Machine-learning estimates, not calculations

estimated r2SCAN+rVV10 gives I4/mmm VNi3(101) on Fm-3m Pd(100) a separation work of 5.1 J/m^2.